In place of calculations or measurements, all entries below give a machine-learned model's estimate of what the named method would yield. Some random noise has been added.

The ML-HSE06 result for the defect-pair binding energy (all species neutral, positive for attraction) of a defect pair in silicon with Zr at a site normally held by Si next to interstitial H is 1.5 eV.
Next is the first-neighbour pair formed by the Nb_i defect and the Ni_i defect in germanium, where ML-HSE06 puts the complex binding energy (sum of the two neutral formation energies minus that of the neutral pair) at 1.0 eV.
According to ML-HSE06, the pair binding energy (neutral charge states, negative if unbound) for a substitutional Si atom as a nearest neighbour of a single Pt interstitial in germanium equals 0.2 eV.
If you need the total binding energy (energy released on assembling the neutral cluster from isolated neutral defects) for the SnS2V complex in germanium, ML-HSE06 gives 4.8 eV.
The ML-HSE06 prediction for the binding energy of the added interstitial of the Co interstitial attached to a vacancy decorated with two In on adjacent substitutional sites in silicon (remark: all defects neutral) is about 2.3 eV.
For the Ta_Ge substitutional defect immediately neighbouring a single Hf atom replacing Si in SiGe (remark: all defects neutral), the ML-HSE06 defect-pair binding energy is about 1.9 eV.
Our ML-HSE06 estimate of the defect-defect binding energy for the nearest-neighbour configuration of H substituting for Ge and substitutional C on the Ge site in Ge (Fd-3m) (remark: all defects neutral) is 0.13 eV.
What does ML-HSE06 give for the pair binding energy of H at a site normally held by Ge paired with Y at a site normally held by Si at nearest-neighbour distance in SiGe, ordered as zinc blende (the real alloy is random) (remark: all defects neutral)? 3.0 eV.
The ML-HSE06 result for the complex binding energy (sum of the two neutral formation energies minus that of the neutral pair) of Al at a site normally held by Si as a nearest neighbour of the Ru_i defect in Si is about 1.4 eV.
We consider Pd on the Si sublattice next to a single Hf atom replacing Ge in SiGe, ordered as zinc blende (the real alloy is random), for which the ML-HSE06 neutral complex binding energy is 1.7 eV.
We report the ML-HSE06 defect-pair binding energy (all species neutral, positive for attraction) for one Mn atom in place of a host Si atom adjacent to Ag at an interstitial site in SiGe, ordered as zinc blende (the real alloy is random) as 2.0 eV.
Method: ML-HSE06; property: neutral-state binding energy; structure: the nearest-neighbour configuration of Fe at an interstitial site and substitutional Hf on the Ge site in SiGe (F-43m); value: about 1.5 eV.
Entry for a vacancy with one As and one P on neighbouring lattice sites in Ge: ML-HSE06 overall cluster binding energy (all species neutral, positive when more stable than the fully separated parts) = 3.0 eV.
The value we adopt for the ML-HSE06 neutral binding energy (referenced to the two isolated neutral defects, positive if pairing is favoured) of As occupying one Ge site in the first coordination shell of one Cu atom in an interstitial position in Ge (Fd-3m) is 0.1 eV.
In ML-HSE06, the binding energy (energy released when two neutral defects form a neutral pair) associated with the 1NN complex of Sb substituting for Ge with Sc occupying one Ge site in SiGe, ordered as zinc blende (the real alloy is random) is about 1.36 eV.
